Calculated results with some random noise added

monoclinic HfO2, N at a site normally held by O immediately neighbouring one Ca atom in place of a host Hf atom by approximate HSE06 => transition level below conduction band (-2/-3) 3.29 eV